Surrogate-model predictions

According to ML-predicted r²SCAN+rVV10, CuAu(001) with a PdSb2(100) overlayer has a work of interfacial separation of 2.3 J/m².
According to ML-predicted r²SCAN+rVV10, Fm-3m Ag(111) on Fm-3m Xe(110) (remark: this method failed a lab check: work of separation) has a work of interfacial separation of 0.2 J/m².
According to ML-predicted r²SCAN+rVV10, K3OI(100) with a Ru5Si3(010) overlayer (remark: this method failed a lab check: work of separation) has a work of interfacial separation of 1.5 J/m².
At the ML-predicted r²SCAN+rVV10 level, ThGe(100) with a cubic TaN(100) overlayer shows a work of interfacial separation of 2.2 J/m².
At the ML-predicted r²SCAN+rVV10 level, Nb5Ge3(110) with an Ir3Ge7(110) overlayer shows a work of interfacial separation of 3.6 J/m².
At the ML-predicted r²SCAN+rVV10 level, R-3m Y2C(10-14) on P63/mmc Nb2AlC(0001) shows a work of interfacial separation of 3 J/m².
According to ML-predicted r²SCAN+rVV10, the Sb(0001)/zinc blende-type SiC(110) interface (remark: this method failed its lab check) has a work of separation (WoS) of 1.2 J/m².
At the ML-predicted r²SCAN+rVV10 level, NaYS2(0001) with an Ag(100) overlayer (remark: this method failed a lab check: work of separation) shows a work of interfacial separation of 0.4 J/m².
At the ML-predicted r²SCAN+rVV10 level, Pm-3m TbZn(110) on Fddd Sc2S3(001) (remark: this method failed a lab check: work of separation) shows a work of interfacial separation of 1.8 J/m².
At the ML-predicted r²SCAN+rVV10 level, ScAl3(100) with an Al(111) overlayer shows a work of interfacial separation of 2 J/m².
At the ML-predicted r²SCAN+rVV10 level, YOF(0001) with a MgAg(100) overlayer (remark: this method failed a lab check: work of separation) shows a work of interfacial separation of 0.8 J/m².
According to ML-predicted r²SCAN+rVV10, Ge(100) with a MnSb(10-10) overlayer (remark: this method failed a lab check: work of separation) has a work of interfacial separation of 1.6 J/m².
At the ML-predicted r²SCAN+rVV10 level, Tl(0001) with a Sn(110) overlayer shows a work of interfacial separation of 1 J/m².
At the ML-predicted r²SCAN+rVV10 level, C2/c CaAl4O7(100) on Fm-3m Li2S(111) shows a work of interfacial separation of 0.9 J/m².
According to ML-predicted r²SCAN+rVV10, PbCl2(001) with a Si2N2O(010) overlayer has a work of interfacial separation of 0.6 J/m².
At the ML-predicted r²SCAN+rVV10 level, PtS2(0001) with a HfS2(0001) overlayer shows a work of interfacial separation of 0.3 J/m².
According to ML-predicted r²SCAN+rVV10, the Al(001)/Ti-terminated Ti2AlN(0001) interface (remark: this method has passed no lab check, and failed one on pairs that react) has a work of separation (WoS) of 4.1 J/m².
According to ML-predicted r²SCAN+rVV10, monoclinic HfZrO4(001) [ferroelectric hafnia (100)] with an α-W(110) overlayer (remark: this method failed a lab check: work of separation) has a work of interfacial separation of 2.2 J/m².
At the ML-predicted r²SCAN+rVV10 level, AlP(100) with a Rb2Se3(010) overlayer shows a work of interfacial separation of 0.8 J/m².
According to ML-predicted r²SCAN+rVV10, CuBr(110) with a LuN(100) overlayer has a work of interfacial separation of 0.9 J/m².
At the ML-predicted r²SCAN+rVV10 level, BaS(100) with a NiF2(100) overlayer shows a work of interfacial separation of 0.8 J/m².
According to ML-predicted r²SCAN+rVV10, Nb(110) with a FeNi3(110) overlayer has a work of interfacial separation of 4.7 J/m².
At the ML-predicted r²SCAN+rVV10 level, Dy(10-11) with a CoSn2(100) overlayer shows a work of interfacial separation of 2.6 J/m².
At the ML-predicted r²SCAN+rVV10 level, SnS(100) with an α-W(110) overlayer (remark: this method failed a lab check: work of separation) shows a work of interfacial separation of 1.9 J/m².